- Gd2O2S (space group #164), at 300 K: ML-r²SCAN 4ph percentage of the scattering rate of heat-carrying modes 4.02
- InSiTe (space group #166), at 300 K: ML-r2SCAN+rVV10 4ph percentage of the scattering rate of heat-carrying modes 13.6
- Ca8Mn4Se9S3 (space group P4bm), at 300 K: ML-r2SCAN+rVV10 4ph percentage of the scattering rate of heat-carrying modes 9.0
- Au2MnSnS4 (space group #121), at 300 K: ML-r²SCAN 4ph percentage of the scattering rate of heat-carrying modes 33.7
- CsYBeTe3 (space group #63), at 300 K: ML-r2SCAN+rVV10 4ph percentage of the scattering rate of heat-carrying modes 12.6
- YSc(PO4)2 (space group #119), at 300 K: ML-r2SCAN+U 4ph percentage of the scattering rate of heat-carrying modes 5.16
- Pb3Cd2O8 (space group C2/m), at 300 K: ML-r²SCAN 4ph percentage of the scattering rate of heat-carrying modes 7.6
- Sr5Ti4Ge6O25 (space group #156), at 300 K: ML-r²SCAN 4ph percentage of the scattering rate of heat-carrying modes 14.6
- Na2ZnH4 (space group #139), at 300 K: ML-r²SCAN 4ph percentage of the scattering rate of heat-carrying modes 20.8
- Fr5AuO2Te (space group #123), at 300 K: ML-r²SCAN 4ph percentage of the scattering rate of heat-carrying modes 20.9
- MgTcO3 (space group #62), at 300 K: ML-r²SCAN 4ph percentage of the scattering rate of heat-carrying modes 18.3
- Sc3Cu3AsP2Se3 (space group I212121), at 300 K: ML-r²SCAN 4ph percentage of the scattering rate of heat-carrying modes 10.1
- B3As2P (space group #9), at 300 K: ML-r2SCAN+rVV10 4ph percentage of the scattering rate of heat-carrying modes 3.51
- SrFe4O7 (space group Pmn21), at 300 K: ML-r²SCAN 4ph percentage of the scattering rate of heat-carrying modes 19.4
- CuNi2O3 (space group Immm), at 300 K: ML-r2SCAN+U 4ph percentage of the scattering rate of heat-carrying modes 8.5
- Mg2GaVO6 (space group #14), at 300 K: ML-r²SCAN 4ph percentage of the scattering rate of heat-carrying modes 14.5
- InGa2CrS6 (space group C2/c), at 300 K: ML-r²SCAN 4ph percentage of the scattering rate of heat-carrying modes 11.3
- RbUO3Br (space group #11), at 300 K: ML-r²SCAN 4ph percentage of the scattering rate of heat-carrying modes 21.8
- Tl4TiTe4 (space group C2/m), at 300 K: ML-r2SCAN+rVV10 4ph percentage of the scattering rate of heat-carrying modes 21.3
- Ba3In2P4 (space group #15), at 300 K: ML-r2SCAN+rVV10 4ph percentage of the scattering rate of heat-carrying modes 9.0
- Tl4ThO4 (space group #12), at 300 K: ML-r2SCAN+rVV10 4ph percentage of the scattering rate of heat-carrying modes 16.7
- Sr6CoMn2O12 (space group #12), at 300 K: ML-r2SCAN+U 4ph percentage of the scattering rate of heat-carrying modes 7.5
- SrZn4O5 (space group #156), at 300 K: ML-r²SCAN 4ph percentage of the scattering rate of heat-carrying modes 12.2
- PdHgF6 (space group #2), at 300 K: ML-r2SCAN+rVV10 4ph percentage of the scattering rate of heat-carrying modes 21.9
- P3N5 (space group #15), at 300 K: ML-r²SCAN 4ph percentage of the scattering rate of heat-carrying modes 19.6
- inverse perovskite Sr3GeO (space group #62), at 300 K: ML-r²SCAN 4ph percentage of the scattering rate of heat-carrying modes 13.6
- C5H8LiNO4 (space group #6), at 300 K: ML-r²SCAN 4ph percentage of the scattering rate of heat-carrying modes 26.4
- SrGa2Se2S2 (space group #66), at 300 K: ML-r2SCAN+rVV10 4ph percentage of the scattering rate of heat-carrying modes 6.9
- Li2CaYScS5 (space group #10), at 300 K: ML-r²SCAN 4ph percentage of the scattering rate of heat-carrying modes 12.8
- Li2TaCr2Ag3SbO14 (space group #2), at 300 K: ML-r²SCAN 4ph percentage of the scattering rate of heat-carrying modes 18.6
- BaCdSiTe2S2 (space group #11), at 300 K: ML-r2SCAN+rVV10 4ph percentage of the scattering rate of heat-carrying modes 14.0
- Mg7FeGe4O16 (space group P-1), at 300 K: ML-r2SCAN+U 4ph percentage of the scattering rate of heat-carrying modes 3.08